Estimates for ideal, clean interfaces

compound, method, remark, work of separation W_sep [J/m²]
tetragonal BaHfN₂(001) with an orthorhombic SrNbO₃(010) overlayer, ML-estimated r²SCAN+rVV10, this method failed a lab check: work of separation, 3.21